# Output of a DFT surrogate for known or invented materials (not calculations)

crystal	functional	mass per unit volume [g/cm³]
a-Ga–Te (44 at.% Ga and 56 at.% Te)	an ML model of a learned potential	5.0
a-Si–Te–Se (9 at.% Si, 40 at.% Te and 51 at.% Se)	an ML model of a learned potential	4.6
a-Ge–As–S (31 at.% Ge, 23 at.% As and 46 at.% S)	an ML model of a learned potential	3.4
amorphous As41S25Se34	an ML model of a learned potential	3.7
a-Al-Si-Ca-O-N (cation ratio Al:Si:Ca = 62:28:10, N/(N+O) = 0.15)	an ML model of a learned potential	2.9
a-Si<sub>0.71</sub>Al<sub>0.23</sub>Y<sub>0.06</sub>O<sub>x</sub>	an ML model of a learned potential	2.4
amorphous Mg58Sb42 oxide	an ML model of a learned potential	4.0
a-Si–As–Se (25 at.% Si, 10 at.% As and 65 at.% Se)	an ML model of a learned potential	3.3
a-Si<sub>0.51</sub>Y<sub>0.49</sub>O<sub>x</sub>	an ML model of a learned potential	3.8
a-As–Te–S (37 at.% As, 16 at.% Te and 47 at.% S)	an ML model of a learned potential	3.7
a-Ge–Sb–Te (12 at.% Ge, 13 at.% Sb and 75 at.% Te)	an ML model of a learned potential	5.7
amorphous Mg43Al37As20 oxide	an ML model of a learned potential	3.2
a-Ge–Si–Sb–Se (8 at.% Ge, 24 at.% Si, 8 at.% Sb and 60 at.% Se)	an ML model of a learned potential	3.6
a-SiSrO<sub>x</sub> (Si:Sr = 96:4)	an ML model of a learned potential	2.3
a-Ge–As–S (20 at.% Ge, 29 at.% As and 51 at.% S)	an ML model of a learned potential	3.1
amorphous Si48Y37Mg15 oxide	an ML model of a learned potential	3.6